Machine-learning estimates (not first-principles results).

Compound & Space group & Case & Theory & Remark & Result \\
\hline
GaAs/InAs$_{1-x}$P$_x$ (x = 0.3125) heterojunction, (001) orientation, at the in-plane lattice constant of In$_{0.0625}$Al$_{0.9375}$Sb & - & - & ML-HSE06 + SOC & this method failed a lab check & CBM of InAs$_{0.6875}$P$_{0.3125}$ relative to GaAs 0.03 eV \\
AgH$_7$C$_5$O$_2$ & P2$_1$/c, #14 & - & ML-r2SCAN & - & estimated band gap 3.16 eV \\
Rh$_3$Zr$_2$Sc$_2$ & R-3m, #166 & - & ML-r2SCAN & - & free-carrier plasma frequency 3.87 eV \\
RhGe on top of H-terminated diamond(110) & - & - & ML-r2SCAN & - & interface energy 0.45 J m-2 \\
Ba(110)/TiAl-terminated Ti$_3$AlC(111) (antiperovskite structure) interface & - & - & ML-r2SCAN+rVV10 & this method failed a lab check & ideal work of separation 1.87 J m-2 \\
Cu$_3$Au(111)/Sr-terminated SrZrO$_3$(010) (orthorhombic perovskite structure) interface & - & - & ML-r2SCAN+rVV10 & this method failed a lab check & ideal work of separation 0.94 J m-2 \\
amorphous Zn58Ni42 oxynitride with 18% N & - & - & ML-r2SCAN+rVV10 & a learned potential made the glass & formation energy per atom (E$_{form}$) -1.17 eV per atom \\
Cr$_2$Cs$_3$F$_9$ & P6$_3$/mmc, #194 & - & ML-r2SCAN+U+rVV10 & - & enthalpy of formation -3.16 eV per atom \\
In0.75Ga0.25As0.8125Sb0.1875/Al0.125Ga0.875Sb on In0.125Al0.875Sb(001) & - & - & ML-HSE06 + SOC & this method failed a lab check & VBM of In$_{0.75}$Ga$_{0.25}$As$_{0.8125}$Sb$_{0.1875}$ relative to Al$_{0.125}$Ga$_{0.875}$Sb -0.27 eV \\
Ru(10-10) on a GeF$_2$(011) substrate & - & - & ML-r2SCAN+rVV10 & this method failed a lab check & ideal work of separation 1.35 J m-2 \\
non-crystalline La$_{39.04}$Si$_{0.8}$O$_{60.16}$ & - & - & ML-r2SCAN+rVV10 & a learned potential made the glass & mass density ρ$_m$ 6.17 g/cm^3 \\
FrRb2Mn3F9 & Pm-3m & - & ML-r2SCAN+U & - & enthalpy of formation -3.05 eV per atom \\
Ti$_2$CCl$_2$/ML MoSSe (Se side down) & - & - & ML-r2SCAN+rVV10 & - & unrelaxed interfacial cleavage energy 0.29 J m-2 \\
amorphous As17Te55In28 & - & - & ML-r2SCAN & a learned potential made the glass & total dielectric constant (electronic + ionic) 23.5 \\
Cu$_4$TiBaCs$_2$P$_3$Se$_9$(102) surface & P2$_1$, #4 & - & ML-r2SCAN & - & ionization potential (IP) 4.06 eV \\
Ba$_4$KSb$_3$O & I4/mcm, #140 & - & ML-HSE06 & - & estimated band gap 1.66 eV \\
Au(111) on Ti2N(101) (anti-rutile structure) & - & - & ML-r2SCAN+rVV10 & this method failed a lab check & ideal work of separation 3.07 J m-2 \\
CdIn2PbP4 & I-4 & - & ML-r2SCAN+rVV10 & - & κ$_L$ (avg., isotopically pure, 300 K, r2SCAN-BTE) 15.2 W/m·K \\
Ca$_2$BaSb$_2$ & P-3m1, #164 & - & ML-r2SCAN and r2SCAN+rVV10 & - & static dielectric constant ε$_0$ 12.5 \\
TiAl$_2$InO$_6$ & Pnnm, #58 & - & ML-r2SCAN+U & - & B$_0$ 145 GPa \\
non-crystalline Al$_{20.2}$Si$_{12.1}$Zn$_{6.6}$O$_{61.1}$ & - & - & ML-r2SCAN+rVV10 & a learned potential made the glass & formation energy per atom (E$_{form}$) -2.89 eV per atom \\
Hf$_3$Th$_2$Sc$_5$C$_3$N$_7$ & I-4m2, #119 & - & ML-r2SCAN & - & modulus of rigidity (G) 142 GPa \\
Cmcm InI(111) on Fd-3m Ge(110) & - & - & ML-r2SCAN+rVV10 with HSE06 band edges & - & VBM of InI relative to Ge -0.68 eV \\
WHfBaO$_6$ & P-31c, #163 & oxygen vacancy (V$_\text{O}$) diffusion, ion charge: -2, path: the easiest & ML-HSE06 on a learned potential's paths & - & migration energy 1.07 eV \\
AgYTe$_2$ & P-42$_1$m, #113 & cadmium substituting for yttrium, under the most favorable growth conditions for the defect & ML-r2SCAN+rVV10 with HSE06 band edges & further charges may be stable & defect formation enthalpy with the Fermi energy at midgap 0.11 eV \\
LaH2 on AlGaN2(0001) & - & - & ML-r2SCAN & - & interface energy 0.61 J m-2 \\
BeSi2O5 & P2/c & - & ML-r2SCAN & - & effective mass (holes) 5.0 m₀ \\
ScPd on top of AlN(0001) & - & - & ML-r2SCAN with HSE06 band edges & this method failed a lab check & electron injection barrier 2.80 eV \\
a-TiCoSiB (atomic ratio Ti:Co:Si:B = 67:3:3:27) & - & - & ML-r2SCAN & a learned potential made the glass & formation energy per atom (E$_{form}$) -0.30 eV per atom \\
Ru$_5$Mg$_3$P$_4$ & Pm, #6 & - & ML-r2SCAN & - & enthalpy of formation -0.66 eV per atom \\
LiSbS$_2$ & P3m1, #156 & - & ML-r2SCAN & - & static dielectric constant ε$_0$ 56.8 \\
K6SiGeO7 & P1 & - & ML-HSE06 & - & high-frequency dielectric constant ε$_∞$ 2.41 \\